According to ML-r2SCAN+rVV10, non-crystalline (CaO)0.78(Y2O3)0.22 (remark: a learned potential made the glass) has a formation energy of -3.3 eV/atom.
At the ML-r2SCAN+rVV10 level, amorphous In36Ni15Se49 (remark: a learned potential made the glass) shows a formation energy of -0.5 eV/atom.
At the ML-r2SCAN+rVV10 level, non-crystalline (SiO2)0.705(Nb2O5)0.136(SrO)0.159 (remark: a learned potential made the glass) shows a formation energy of -3.0 eV/atom.
According to ML-r2SCAN+rVV10, non-crystalline Ta0.75Sr0.21Zr0.04O0.67N (remark: a learned potential made the glass) has a formation energy of -2.1 eV/atom.
According to ML-r2SCAN+rVV10, non-crystalline (GeO2)0.753(BaO)0.172(In2O3)0.075 (remark: a learned potential made the glass) has a formation energy of -2.0 eV/atom.
At the ML-r2SCAN+rVV10 level, non-crystalline Sb31Te31S38 (at.%) (remark: a learned potential made the glass) shows a formation energy of -0.1 eV/atom.
At the ML-r2SCAN+rVV10 level, amorphous Mg35Ge28In24Zn13 oxide (remark: a learned potential made the glass) shows a formation energy of -2.1 eV/atom.
According to ML-r2SCAN+rVV10, non-crystalline (SiO2)0.701(K2O)0.208(Y2O3)0.091 (remark: a learned potential made the glass) has a formation energy of -3.0 eV/atom.
At the ML-r²SCAN level, a-Fe79Cu17Hf4 (at.%) (remark: a learned potential made the glass) shows a formation energy of 0.1 eV/atom.
At the ML-r2SCAN+rVV10 level, non-crystalline As30Sb16Se54 (at.%) (remark: a learned potential made the glass) shows a formation energy of -0.1 eV/atom.
At the ML-r²SCAN level, a-Co74Zr20B6 (at.%) (remark: a learned potential made the glass) shows a formation energy of 0.0 eV/atom.
According to ML-r2SCAN+rVV10, non-crystalline Al2O3–HfO2–La2O3 (67.8 mol% Al2O3, 26.1 mol% HfO2, 6.1 mol% La2O3) (remark: a learned potential made the glass) has a formation energy of -3.4 eV/atom.